Machine-learning estimates, not calculations

P4/nmm AcOBr(001) on R-3m AgInO2(01-12) | estimated r²SCAN+rVV10 | work of separation: 0.36 J/m²
cubic yttrium dodecaboride (100)/hexagonal YGa2 (10-11) stack | estimated r²SCAN+rVV10 | work of separation: 2.65 J/m²
Al-ended Ti2AlN (0001)–ruthenium (0001) interface | estimated r²SCAN+rVV10 (remark: this method has passed no lab check, and failed one on pairs that react) | work of separation: 4.41 J/m²
monoclinic tantalum pentoxide (100)/orthorhombic ScAlN2 (010) [wurtzite (10-10)] stack | estimated r²SCAN+rVV10 | work of separation: 2.03 J/m²